Surrogate-model predictions

{"compound": "4H-silicon carbide", "space_group": "P63mc, #186", "system": "defect pair of a fluorine-for-carbon substitution and the cobalt interstitial", "method": "surrogate HSE06", "remark": "shallow levels aren't counted", "ε(+3/+4) − Ev [eV]": 0.12}
{"compound": "wurtzite gallium nitride", "space_group": "P63mc, #186", "system": "defect pair of a boron-for-gallium substitution and the oxygen interstitial", "method": "estimated HSE06", "remark": "shallow levels aren't counted", "ε(+1/+2) − Ev [eV]": 0.17}